These notes report only estimates from a machine-learned model of what the named methods would give, not calculations or measurements. Some random noise has been added.

ML-predicted HSE06 predicts the defect-pair binding energy (all species neutral, positive for attraction) for the nearest-neighbour configuration of Pt on a host lattice site and a substitutional Se atom in diamond to be 2.51 eV.
Based on ML-predicted HSE06, the pair binding strength (energy by which the neutral pair lies below its separate neutral constituents) for a defect pair in polar orthorhombic HfO2 with an extra Ru atom between lattice sites next to substitutional Se on the O site is estimated at 0.8 eV.
The ML-predicted HSE06 neutral-pair binding energy for CeO2 (Fm-3m) with an empty Ce lattice site sitting right next to one vanadium atom in an interstitial position is 7.3 eV.
If ML-predicted HSE06 is used for Se on the N sublattice and the Na_i defect on neighbouring sites in β-Si3N4, the resulting pairing energy (isolated neutral defects minus neutral pair, positive if bound) is 0.10 eV.
With exchange and correlation described by ML-predicted HSE06, the pairwise binding energy for Ta on the Ge sublattice and substitutional Sr on the Ge site on neighbouring sites in quartz-type GeO2 (remark: all defects neutral) is 4.4 eV.
As for one Nb atom adsorbed on the sheet as a nearest neighbour of a single In atom replacing W in monolayer WS2, the neutral-pair binding energy (positive when the pair is more stable than its separate neutral parts) with ML-predicted HSE06 comes out at about 2.62 eV.
Within ML-predicted HSE06, the neutral-pair binding energy (positive when the pair is more stable than its separate neutral parts) for the first-neighbour pair formed by the F_S substitutional defect and an added B atom on top of the layer in monolayer MoS2 comes to 3.5 eV.
Within ML-predicted HSE06, the neutral-pair binding energy for an extra vanadium atom between lattice sites and one Zn atom in an interstitial position on neighbouring sites in rutile TiO2 comes to -0.3 eV.
The predicted pair binding energy for a defect pair in AlAs with substitutional Ag on the Al site next to one Li atom in place of a host Al atom (remark: all defects neutral), using ML-predicted HSE06, is about 0.2 eV.
With the ML-predicted HSE06 functional, the neutral-state binding energy for an interstitial H atom paired with S at a site normally held by As at nearest-neighbour distance in zinc-blende BAs works out to 1.56 eV.
For the complex binding energy (sum of the two neutral formation energies minus that of the neutral pair) for the Sc_Zn substitutional defect and a vacancy left by a missing Zn atom side by side in crystalline InGaZnO4, with Ga and Zn ordered in rows, the ML-predicted HSE06 value is 3.1 eV.
